Properties predicted by machine learning for materials that may not exist

With ML-r²SCAN+rVV10, we obtain for melt-quenched amorphous Si0.196C0.804:H (8 at.% H, ρ = 2.901 g/cm³) (remark: a learned potential made the glass) an energy of formation ΔEf of 0.5 eV per atom.
Calculations on a-Co–Hf–Nb–Si (65 at.% Co, 18 at.% Hf, 13 at.% Nb and 4 at.% Si) with ML-r²SCAN (remark: a learned potential made the glass) yield an energy of formation ΔEf of -0.1 eV per atom.
Calculations on melt-quenched amorphous Ga–Ge–As–Sb (9 at.% Ga, 56 at.% Ge, 14 at.% As and 21 at.% Sb) with ML-r²SCAN+rVV10 (remark: a learned potential made the glass) yield an energy of formation ΔEf of 0.1 eV per atom.
Calculations on melt-quenched amorphous Zn–Se (31 at.% Zn and 69 at.% Se) with ML-r²SCAN+rVV10 (remark: a learned potential made the glass) yield an energy of formation ΔEf of -0.3 eV per atom.
With ML-r²SCAN, we obtain for a-Ni–B–C (66 at.% Ni, 25 at.% B and 9 at.% C) (remark: a learned potential made the glass) an energy of formation ΔEf of 0.0 eV per atom.
With ML-r²SCAN+rVV10, we obtain for amorphous Si94H6 at 3.355 g/cm³ (remark: a learned potential made the glass) an energy of formation ΔEf of 0.3 eV per atom.
Calculations on amorphous Si41Zr40B19 oxynitride with 5% N with ML-r²SCAN+rVV10 (remark: a learned potential made the glass) yield an energy of formation ΔEf of -3.0 eV per atom.
With ML-r²SCAN, we obtain for a-Fe–Al–Co–P (33 at.% Fe, 24 at.% Al, 14 at.% Co and 29 at.% P) (remark: a learned potential made the glass) an energy of formation ΔEf of -0.2 eV per atom.